# Surrogate-model predictions for materials that may not exist

When amorphous Y93Ga7 oxide is calculated with ML-r2SCAN with HSE06's shift (remark: a learned potential made the glass; this method failed a lab check), the estimated Tauc gap is 5.07 eV.
We ran ML-r2SCAN with HSE06's shift on a-Si$_{26}$Ba$_{8.1}$Al$_{6.5}$O$_{38.6}$N$_{20.8}$ (remark: a learned potential made the glass; this method failed a lab check) and found that its estimated Tauc gap is 4.99 eV.
We ran ML-r2SCAN with HSE06's shift on non-crystalline 79.5SiO2·15.7La2O3·4.8K2O (remark: a learned potential made the glass; this method failed a lab check) and found that its estimated Tauc gap is 6.48 eV.
We ran ML-r2SCAN with HSE06's shift on non-crystalline 88.7Ta2O5·11.3TiO2 (remark: a learned potential made the glass; this method failed a lab check) and found that its estimated Tauc gap is 4.58 eV.
We ran ML-r2SCAN with HSE06's shift on amorphous La88Ba7Hf5 oxide (remark: a learned potential made the glass; this method failed a lab check) and found that its estimated Tauc gap is 4.83 eV.
We ran ML-r2SCAN with HSE06's shift on non-crystalline 72SnO2·17MgO·11WO3 (remark: a learned potential made the glass; this method failed a lab check) and found that its estimated Tauc gap is 3.13 eV.
We ran ML-r2SCAN with HSE06's shift on non-crystalline 82.4CaO·17.6Ga2O3 (remark: a learned potential made the glass; this method failed a lab check) and found that its estimated Tauc gap is 4.18 eV.
We ran ML-r2SCAN with HSE06's shift on non-crystalline Ge5Sb32Te36Se27 (remark: a learned potential made the glass; this method failed a lab check) and found that its estimated Tauc gap is 0.92 eV.
When non-crystalline (TiO2)0.58(ZrO2)0.42 is calculated with ML-r2SCAN with HSE06's shift (remark: a learned potential made the glass; this method failed a lab check), the estimated Tauc gap is 4.17 eV.
We ran ML-r2SCAN with HSE06's shift on non-crystalline Bi47In35Se18 (remark: a learned potential made the glass; this method failed a lab check) and found that its estimated Tauc gap is 0.50 eV.
When non-crystalline Ge14P10Te76 is calculated with ML-r2SCAN with HSE06's shift (remark: a learned potential made the glass; this method failed a lab check), the estimated Tauc gap is 0.57 eV.
When amorphous Al46B36Si18 oxide is calculated with ML-r2SCAN with HSE06's shift (remark: a learned potential made the glass; this method failed a lab check), the estimated Tauc gap is 6.69 eV.